| compound | symmetry | system | functional | remark | result |
|---|---|---|---|---|---|
| ZnSbF5 | P3121 | - | ML-DFT (r2SCAN) | - | total (electronic + ionic) dielectric constant 12.5 |
| Ti2CCl2/1L-WSSe (S side down) contact | - | - | ML-r2SCAN+rVV10 | - | unrelaxed W_sep 0.29 J/m^2 |
| RbAgF2 | Pmma | (100) surface | ML-DFT (r2SCAN) | - | E_vac − E_VBM 4.76 eV |
| Pm-3m TiIr3 (110) contact on P21/c lanthanum oxyorthosilicate (100), coincidence cell 2 | - | - | ML-r2SCAN+rVV10 with HSE06 band edges | this method failed a lab check | Φ_Bn 2.35 eV |
| CoFe2Sc2O7 | P63mc | - | ML-r2SCAN+U | - | formation energy per atom -2.53 eV/atom |
| Zn2Ni5Ag2Ge2O16 | P21/m | - | ML-r2SCAN+U | - | bulk modulus 131 GPa |
| amorphous SiO2/HfO2 interface modified by an oxide layer of 75 at.% La and 25 at.% Lu on a cation basis | - | - | ML-DFT (r2SCAN) | a learned potential made the glass; this method failed a lab check; the HfO2 is largely crystalline | threshold voltage shift ΔV_th -0.544 V |
| La2ScAlS6 | P21/c | antisite Sc on the Al sublattice | ML-hybrid DFT (HSE06) | further charges may be stable | (0/-) defect level above the top of the valence band 2.70 eV |
| platinum (001) coating on zirconium nitride (110) (rock salt structure) | - | - | ML-r2SCAN+rVV10 | this method failed a lab check | interfacial work of separation 4.33 J/m^2 |
| VPtIn5 | P4/mmm | - | ML-DFT (r2SCAN) | - | formation energy per atom -0.22 eV/atom |
| La4Si2O7Te3 | P-3 | at 300 K | ML-DFT (r2SCAN) | - | k_L (no isotope scattering) 1.58 W m⁻¹ K⁻¹ |
| crystalline W3VN4/a-HfO2 gate stack, with 2 O/nm² at the interface | - | - | ML-DFT (r2SCAN) | a learned potential made the glass | rigid work of separation 3.28 J/m^2 |
| InMoN2 | C2/m | - | ML-DFT-PBEsol | - | electron-phonon resistivity at 300 K 45.9 μΩ-cm |
| interface of Al0.625Ga0.375As0.5P0.375Sb0.125 with In0.0625Al0.3125Ga0.625P on a (001) GaAs substrate | - | - | ML-HSE06 with spin–orbit coupling | this method failed a lab check | VBM of Al0.625Ga0.375As0.5P0.375Sb0.125 relative to In0.0625Al0.3125Ga0.625P 0.24 eV |
| CaSeO3 (calcium selenite) | P21/c | native O interstitial | ML-hybrid DFT (HSE06) | further charges may be stable | (0/-) defect level above the top of the valence band 2.72 eV |
| RhIr2Al8 | Immm | - | ML-DFT (r2SCAN) | - | Drude plasma frequency 3.86 eV |
| aluminum nitride (0001) contacted by ZrPt3 | - | - | ML-DFT (r2SCAN) | - | interface energy 1.95 J/m^2 |
| TeNb6Sb | Pm-3 | (100) facet | ML-DFT (r2SCAN) | - | surface energy γ 1.97 J/m^2 |
| ordered Ba0.5Ca0.5IrO3 | C2 | - | ML-hybrid DFT (HSE06) | - | predicted energy band gap 0.92 eV |
| LaBiHf2O7 | P3121 | vacant O site | ML-r2SCAN with HSE06 band edges | further charges may be stable | (+/0) defect level above the top of the valence band 3.17 eV |
| Na2Nb3AlHg7 | Pmmn | neutral vacant Nb site, niobium-rich environment | ML-DFT (r2SCAN) | - | defect formation energy 1.17 eV |
| TiPd12Ag3 | P4/mmm | neutral vacant Ti site, titanium-rich environment | ML-DFT (r2SCAN) | - | defect formation energy 3.87 eV |
| Sr20Ge11 | Amm2 | - | ML-DFT (r2SCAN) | - | formation energy per atom -0.63 eV/atom |
| Dy3YHg8Au4 | Pmmm | - | ML-DFT (r2SCAN) | - | modulus of rigidity 21.5 GPa |